Within ML-r²SCAN+rVV10, cobalt-arsenic-tellurium-selenium glass (16 at.% Co, 32 at.% As, 37 at.% Te and 15 at.% Se) (remark: a learned potential made the glass) is found to have a formation energy of -0.05 eV/atom.